Surrogate-model predictions

## SiC (space group P63mc), nitrogen migration by the interstitial mechanism, 4H, charge +1
ML-predicted HSE06 results
migration barrier: 2.71 eV